Machine-learning estimates, not calculations

Q: What does ML-predicted HSE06 give for a complex of one Te atom in place of a host O atom and Hf on the Si sublattice at nearest-neighbour separation in α-quartz SiO2?
A: The binding energy (positive if they attract) (Hf_Si(0) + Te_O(+2) → Hf_Si–Te_O(+2)) is 1.84 eV.

Task: estimate the ML-predicted HSE06 result for O occupying one Se site and interstitial Cu on neighbouring sites in 2H-WSe2.
Answer: energy released by the reaction O_Se(0) + Cu_i(+1) → O_Se–Cu_i(+1) 0.06 eV

Task: estimate the ML-HSE06 result for a complex of Au on the C site and Mg in place of one C atom in 4H-SiC (P63mc).
Answer: binding energy of the neutral pair 1.85 eV

Task: estimate the surrogate HSE06 result for Ga substituting for Zr in the first coordination shell of an extra K atom between lattice sites in m-ZrO2.
Answer: binding energy (positive if they attract) (Ga_Zr(-1) + K_i(-1) → Ga_Zr–K_i(-2)) 0.85 eV

Q: What does estimated hybrid DFT (HSE06) give for a pair made of substitutional Te and vanadium in an interstitial position in c-Si?
A: The pairing energy (Te_Si^× + vanadium_i^× ⇌ (Te_Si-vanadium_i)^×, energy released on pairing) is 0.98 eV.

Q: What does estimated HSE06 give for a nearest-neighbor pair of tellurium replacing a nitrogen atom and iron on the gallium site in wurtzite GaN (P63mc) (remark: shallow levels aren't counted)?
A: The +2/+1 level, VBM-referenced is 0.73 eV.

Q: What does ML-HSE06 give for interstitially diffusing Ni in the +1 charge state in TiO2 (P42/mnm) (rutile)?
A: The migration enthalpy is 0.48 eV.

Q: What does estimated HSE06 give for Ga on Al's site next to W on Al's site in alpha-Al2O3 (R-3c) (remark: shallow levels aren't counted)?
A: The E(0/-1) − E_VBM is 6.48 eV.